A fitted model's guesses for known or invented materials (not first-principles results):

1. Y2MnO2Se2(201) (No. 115), from the bulk band edges: ML-r2SCAN IP 4.86 eV
2. potassium silver magnesium fluoride KAgMg2F6 (No. 225): ML-r2SCAN CBM effective mass 0.58 mₑ
3. BeCd(FCN)4 (No. 82): ML-HSE06 predicted E_g 6.52 eV
4. Ba3TaNbCo3O12 (No. 8): ML-r²SCAN+U incompressibility 140 GPa
5. iridium platinum phosphide Ir3Pt2P2 (No. 63), (010) facet: ML-RPBE energy of hydrogen adsorption with the revised Perdew–Burke–Ernzerhof (RPBE) functional -0.39 eV
6. intermetallic La8CoRh5 (No. 82): ML-r2SCAN (remark: without LO-TO splitting) ω_max(Γ) 158 cm-1
7. C12H20N4O12P4 (No. 2): ML-r²SCAN, quasi-harmonic to first order r2SCAN-calculated average linear thermal expansivity at T = 300 K 18.5 ppm/°C
8. Cs3ZnGa4As3O16 (No. 7): ML-HSE06 predicted E_g 5.01 eV